Rough figures, taken from calculations and perturbed at random.

Approximate r2SCAN meta-GGA free energy of segregation to grain boundaries for N in an hcp Co matrix (T = 700 K): -0.1 eV.
For Ca in an hcp Co matrix (T = 450 K), the free energy of segregation to grain boundaries expected from approximate r2SCAN meta-GGA is -1.72 eV.
Going by approximate r2SCAN meta-GGA, the free energy of segregation to grain boundaries for Pt in Ni at 550 K should be -0.4 eV.
The approximate r2SCAN meta-GGA functional places the free energy of segregation to grain boundaries for Ca in Ru at 600 K at about -0.78 eV.
Property: free energy of segregation to grain boundaries; system: a solid solution of palladium in tungsten at a temperature of 400 K; approximate r2SCAN meta-GGA value: about -1.6 eV.
With approximate r2SCAN meta-GGA, the free energy of segregation to grain boundaries for a solid solution of beryllium in gold at a temperature of 800 K is -0.36 eV.
The entry for Cl in Pd at 550 K records the approximate r2SCAN meta-GGA free energy of segregation to grain boundaries as -0.54 eV.
We report the approximate r2SCAN meta-GGA free energy of segregation to grain boundaries for a solid solution of arsenic in molybdenum at a temperature of 700 K as about -1.37 eV.
In this work, the free energy of segregation to grain boundaries for Pd in Au at 750 K at the approximate r2SCAN meta-GGA level is 0.1 eV.
With approximate r2SCAN meta-GGA, the free energy of segregation to grain boundaries for Pd in Ag at 450 K is -0.12 eV.
Checked the approximate r2SCAN meta-GGA free energy of segregation to grain boundaries for Al in Ag at 450 K and got about -0.11 eV.
For a solid solution of technetium in ruthenium at a temperature of 600 K, the approximate r2SCAN meta-GGA free energy of segregation to grain boundaries is about 0.0 eV.
